Calculated results with some random noise added

Calculations on the C_O-La_Hf pair in ferroelectric orthorhombic HfO2 with approximate HSE06 (remark: the host may rearrange around C_O–La_Hf(+5); C_O–La_Hf(+5) may not be converged; the host may rearrange around C_O(+6); C_O(+6) may not be converged) yield a binding energy (positive if they attract) (C_O(+6) + La_Hf(-1) → C_O–La_Hf(+5)) of 1.62 eV.